Surrogate-model predictions for possibly hypothetical materials:

an ML model of a dielectric-dependent hybrid + SOC predicts that SrHfO3/PbZrO3 on LaAl0.5Sc0.5O3(001) (remark: this method failed a lab check) has a valence-band offset (SrHfO3 minus PbZrO3) of -1.28 eV. ML-r2SCAN+rVV10 with HSE06 band edges predicts that the Ir(111)–AlPO4(10−12) interface has an n-SBH of 3.35 eV. ML-r²SCAN predicts that the (100) surface of Y2Pd5Pt5 (Pmmm) has a surface energy of 1.65 J m⁻². ML-r2SCAN, quasi-harmonic to first order predicts that Li3NbO4 (P4122) has an αV/3 at 300 K (r2SCAN) of 18.9 ppm/K. ML-DD-RSH-CAM gives Sn on Bi's site in Bi2Si3O9 (P63/m) (remark: further charges may be stable) a (0/+1) level relative to the valence band maximum of 2.77 eV. ML-r2SCAN+rVV10 gives In2Np3Na12Se18 (I4/m, no. 87) (at 300 K) a κ_lat without phonon-isotope scattering of 0.86 W m⁻¹ K⁻¹. ML-r2SCAN+rVV10 with HSE06 band edges gives Ag(111) (Fm-3m) deposited on BaB2O4(11-20) (R3c) (remark: this method failed a lab check) an n-SBH of 3.03 eV. ML-r2SCAN+rVV10 with HSE06 band edges predicts that a ZrSe3(001) (P2_1/m)/La4O4Se3(110) (Amm2) heterostructure has a valence-band offset (ZrSe3 minus La4O4Se3) of -0.46 eV. ML-r²SCAN gives Fr6Ca3H4Cl8 (I4/mmm) a predicted band gap of 4.19 eV. ML-HSE gives a (011)-oriented surface of Fe2Ca3S5 (Immm, no. 71) (from the bulk band edges) an ionization potential of 5.25 eV. ML-r2SCAN+rVV10 predicts that a (0001)-oriented surface of MgCa2H6 (P-3m1, no. 164) has a surface energy of 0.57 J m⁻². ML-r²SCAN predicts that a-Sb–C (39 at.% Sb and 61 at.% C, 1.896 g/cc) (remark: a learned potential made the glass) has an εs of 16.4. ML-r²SCAN predicts that the (112) surface of Zr4CoCu3 (Pmm2) has a vacuum work function of 3.94 eV. ML-r2SCAN+rVV10 gives CdBaPCl (P4/nmm, no. 129) a K0 of 43.3 GPa. ML-r²SCAN gives BaPd(SO3)2 (Aea2) (at 300 K) a κ_lat without phonon-isotope scattering of 1.58 W m⁻¹ K⁻¹. ML-r²SCAN gives BaGe (Cmcm, no. 63) a bulk resistivity at room temperature of 66 micro-ohm cm.